Estimates, from a fitted model

Columns: ML-estimated Youngs modulus [gigapascals]; ML-estimated enthalpy of formation from the elements [eV per atom]; ML-estimated melting temperature [K]; ML-estimated volume modulus [GPa]
Os₀.₈Co₄.₉₉₂₈Cr₁.₃₂₇₂V₀.₈₈: 330 -0.05 1600 228
Rb₂Al₂O₅: 83 -2.6 1400 70
Dy₃CdO₃: 146 -2.7 2000 112
V₀.₃Hf₀.₇Ni: 176 -0.40 1700 167
TiSbRh: 155 -0.9 1800 139
Tl₃C: 37.1 0.60 660 43.4
Zr₂V₂Si₃P: 275 -0.9 2200 162
LaNiCN: 147 -0.74 1700 135
VCoNi: 237 -0.15 1500 201
Hf₀.₃₉Zr₀.₆₁N: 388 -2.0 3400 239
Mn₄N₀.₇₂C₀.₂₈: 221 -0.15 1400 154
Ta1.77Mn1.23: 258 -0.11 2100 211
Si₀.₇₄Ge₀.₂₆C: 423 -0.24 2500 216
Ta2FeCo: 224 -0.19 1800 232
Al0.73Pt3.27: 214 -0.49 1700 260
Ta₀.₅₃Ti₀.₃₈V₀.₀₈₁Te₀.₀₀₉C (Fm-3m): 498 -0.8 3100 288
Y₂Cr (P6₂22): 63 0.03 1400 54
Fe₂GdB₂: 209 -0.40 1800 112
K3NiH6O8: 32.4 -1.2 610 30.0
LiSb0.2Bi0.8Se2: 46.7 -0.71 1000 38.6
TiC₀.₇₇₃₅As₀.₁₃₆₅: 367 -1.0 2900 205
Zr₀.₆Nb₀.₄C: 457 -1.0 3400 246
BSTi2: 270 -1.2 2200 164
NbC₀.₈₇₂₁S₀.₀₉₆₉: 370 -0.71 2900 255
TeB₂: 142 -0.05 1700 75
TmLiGe: 121 -0.76 1700 67
Tl₀.₅Rh₀.₅ (P6₃/mmc): 102 -0.06 1300 117
Ni(FeAu)₂: 131 0.02 1300 149
Fe₀.₉₉Ni₀.₀₁: 203 0.01 1700 159
BiO₂N₁₀H₃: 27.8 0.15 480 20.3
Fe₃.₈Ge₀.₂N₀.₉₅: 149 -0.06 1300 158
GdSc₃Pt₉: 205 -1.1 2100 199